Properties predicted by machine learning for real and hypothetical materials (not first-principles results):

ML-r2SCAN+rVV10 predicts that amorphous Mo80Y20 oxynitride with 20% N (remark: a learned potential made the glass) has a formation energy of -2.35 eV/atom.

ML-r2SCAN predicts that the a-SiO2/a-HfO2 interface with Mg–Al oxide interlayer (cation ratio 75:25) (remark: a learned potential made the glass; this method failed a lab check; the HfO2 is largely crystalline) has a change in threshold voltage of -0.254 V.

ML-r2SCAN predicts that the (210) surface of ScNiSi (Pnma) has a work function Φ of 3.98 eV.

ML-r2SCAN+rVV10 with HSE06 band edges predicts that cubic GaP(110) grown on tetragonal Cu2CdSnTe4(001) has a VBO (GaP − Cu2CdSnTe4) of -0.79 eV.